Machine-learning estimates for real and hypothetical materials (not calculations):

With ML-r2SCAN, we obtain for Sc$_3$GaO$_4$ (space group No. 11) a ħω_p of 3.0 eV.

Calculations on Ba$_6$Te$_5$S (space group No. 12) with ML-r²SCAN and r²SCAN+rVV10 yield a high-frequency dielectric constant ε$_∞$ of 5.2.

Calculations on Se vacancy in BaZrSe3 (space group Pnma) (in the growth that favours it most) with ML-r²SCAN+rVV10 with HSE06 band edges (remark: further charges may be stable) yield an E$_{form}$ (E$_F$ at midgap) of -0.2 eV.

With ML-HSE06, we obtain for BeHgGe$_2$P$_4$ (space group No. 82) a predicted E$_g$ of 1.6 eV.

Calculations on GdMgZn$_4$Sn$_4$Ge$_4$ (space group No. 156) with ML-r2SCAN yield an electrical resistivity at 300 K of 48 micro-ohm cm.

Calculations on BaCaSi (space group No. 62) (at 300 kelvin) with ML-r2SCAN yield a κ$_L$ (isotopically pure) of 1.9 W/(m K).

With ML-r²SCAN+rVV10, we obtain for YSi$_3$O (space group No. 164) a predicted E$_g$ of 0.9 eV.

Calculations on BaAg6Ge2 (space group P4/mmm) with ML-r²SCAN+rVV10 yield a heat of formation of -0.2 eV atom⁻¹.

Calculations on Fe$_{10}$Ge$_{67}$H$_{23}$ glass (at.%, 2.339 g/cc) with ML-r²SCAN+rVV10 (remark: a learned potential made the glass) yield a formation energy of 0.3 eV atom⁻¹.

With ML-r²SCAN+U, with HSE06's ε∞, we obtain for TlIn$_2$WF$_8$ (space group No. 12) a static dielectric constant ε$_0$ of 19.

Calculations on Pnma Co2Si(001) on I4/mmm BaO2(001) with ML-r²SCAN+rVV10 with HSE06 band edges (remark: this method failed a lab check) yield a Schottky barrier height for electrons of 2.9 eV.

Calculations on the (001) face of PdAg$_4$Mg$_7$ (space group No. 2) with ML-r2SCAN yield an electron work function of 3.9 eV.

With ML-r2SCAN, we obtain for a neutral Si-site vacancy (VSi) in SrSnSi$_3$O$_9$ (space group No. 188) (silicon-rich environment) an energy of formation of 13.6 eV.

Calculations on Ti2AlC on Ge(111) with ML-r²SCAN with HSE06 band edges (remark: this method failed a lab check) yield a Schottky barrier height for electrons of 0.5 eV.

With ML-r²SCAN+U, we obtain for Ca$_5$V$_3$O$_{12}$ (space group No. 19) a predicted E$_g$ of 0.6 eV.

With ML-r²SCAN with HSE06 band edges, we obtain for Mo3Ge on Si(111) (remark: this method failed a lab check) a Schottky barrier height for electrons of 0.5 eV.

Calculations on amorphous Co51Ti24Si21Se4 with ML-r2SCAN (remark: a learned potential made the glass; the modulus is about 15% above a fully relaxed glass's) yield an elastic modulus of 168 GPa.

With ML-HSE06, we obtain for Y$_2$AlInN$_4$ (space group No. 122) a high-frequency dielectric constant ε$_∞$ of 5.7.

With ML-r2SCAN, we obtain for CuSiAgNO$_6$ (space group No. 4) an effective mass of electrons of 16 m_0.

Calculations on AgSbGeTe4 (space group I-4) with ML-r²SCAN+rVV10 yield an effective mass of electrons of 0.4 m_0.

With ML-r²SCAN with HSE06 band edges, we obtain for the 6H-SiC(000$\bar{1}$)/YSe interface (remark: this method failed a lab check) a Schottky barrier height for electrons of 2.6 eV.

Calculations on the GaSb–InSb heterointerface, (001) orientation, at the in-plane lattice constant of In$_{0.1875}$Al$_{0.8125}$Sb with ML-HSE06 with spin–orbit coupling (remark: this method failed a lab check) yield a conduction band offset of InSb with respect to GaSb of 0.0 eV.

Calculations on the amorphous Al$_{0.5}$La$_{0.5}$O$_{0.91}$N$_{0.39}$/4H-SiC heterojunction with ML-r²SCAN with hybrid band edges (remark: a learned potential made the glass; this method failed a lab check) yield a conduction-band offset ΔE$_c$ (Al$_{0.5}$La$_{0.5}$O$_{0.91}$N$_{0.39}$ minus 4H-SiC) of 0.3 eV.

Calculations on amorphous Hf63Ta30Zr7 oxide with ML-r²SCAN+rVV10 (remark: a learned potential made the glass) yield a mass density ρ$_m$ of 8.8 g/cm3.

Calculations on Sc$_5$Ti$_6$GaFe$_9$Pt$_9$ (space group No. 123) with ML-r2SCAN yield a ħω_p of 2.9 eV.

With ML-r2SCAN, we obtain for Na$_2$Mg$_6$AlInTe$_{10}$ (space group No. 198) an effective mass of electrons of 0.5 m_0.

With ML-DD-RSH-CAM, we obtain for a Se-site vacancy (VSe) in CuZnInSe$_3$ (space group No. 8) (remark: further charges may be stable) an acceptor ionization energy (0/−1) of 1.6 eV.

With ML-r2SCAN, we obtain for Sn$_{17}$In$_8$P$_{47}$Te$_{28}$ glass (at.%) (remark: a learned potential made the glass) a static dielectric constant ε$_0$ of 31.

Calculations on AlTlSnF$_9$ (space group No. 160) with ML-r²SCAN+rVV10 yield a G-modulus of 21 GPa.

Calculations on Sb(0001)/TiSi-ended Ti$_5$Si$_3$(10$\bar{1}$1) (Mn5Si3 type) with ML-r²SCAN+rVV10 (remark: this method failed a lab check) yield an interfacial cleavage energy of 1.6 J/m^2.

Calculations on the ScPtSb(110)/SiO$_2$(100) (I$\bar{4}$2d) interface with ML-r²SCAN+rVV10 with HSE06 band edges yield a valence band offset of ScPtSb with respect to SiO$_2$ of 5.0 eV.

With ML-r2SCAN, we obtain for MgBeGe$_2$As$_4$ (space group No. 82) (at 300 kelvin) a κ$_L$ (isotopically pure) of 23 W/(m K).